Estimates, from a fitted model

For each compound: ML-estimated band-gap energy [electron volts]; ML-estimated modulus of rigidity [GPa]; ML-estimated formation enthalpy [eV/atom]
Ba4Ti2CuSe3S6 | 1.5 23.7 -1.82
AsOsSe | 1.0 111 -0.36
Na6Mg2Si7Hg3S22 | 3.1 14.0 -0.99
Na2Hg3Se4 [C2/c] | 1.6 12.7 -0.57
HoLiO₂ | 6.1 57 -3.24
Ba₃BRhO₆ | 2.1 36.3 -2.62
Ba₂Ni₀.₃Zn₀.₇TeO₆ | 3.5 47.7 -2.28
Na₂PdS₂ | 1.4 18.1 -0.97
Yb₆Pb₈OF₃₂ | 4.5 31.2 -3.32
Mn₀.₉₇Fe₀.₀₃O₂ | 1.0 97 -1.81
SeSiBaO₆ [P2₁/c, #14] | 5.1 44.0 -2.29
CdSe0.29S0.71 | 2.2 17.4 -0.77
YTl₉Te₆ | 0.50 14.6 -0.47
Na₂SrSiS₄ | 4.3 18.6 -1.56
Ba₂Fe₀.₇₅Co₀.₂₅Ag₂Se₂O₂ | 1.3 30.3 -1.56
SrS3 | 2.5 24.5 -1.27
SiSSe | 2.6 8.4 -0.72
Ba₄KPd₃S₁₀Cl | 1.4 18.0 -1.39
BaCdGeSe₄ | 2.6 15.7 -1.07
Mn₄GeCCl₂O₇ | 4.2 29.1 -1.88
Cu0.96Fe0.04O | 1.5 36.2 -0.81
CuHgTeI | 1.7 12.3 -0.26
As₂PdS₄ | 1.5 10.6 -0.28
RbCd(InO₂)₃ | 2.8 46.8 -1.77